Approximate values from a learned model for possibly hypothetical materials.

Q: What does ML-r2SCAN+rVV10 give for amorphous Ni40P31W29 oxide (remark: a learned potential made the glass)?
A: The Young's modulus is 50.0 GPa.

Task: estimate the ML-r2SCAN+rVV10 result for amorphous Si72Te21Ba7 oxynitride with 19% N (remark: a learned potential made the glass).
Answer: Young's modulus 72 GPa

Q: What does ML-r2SCAN+rVV10 give for amorphous Ag15Se85 (remark: a learned potential made the glass)?
A: The Young's modulus is 19.8 GPa.

Q: What does ML-r²SCAN give for Au₁₇Fe₈Hf₇₅ glass (remark: a learned potential made the glass; the modulus is about 15% above a fully relaxed glass's)?
A: The Young's modulus is 92 GPa.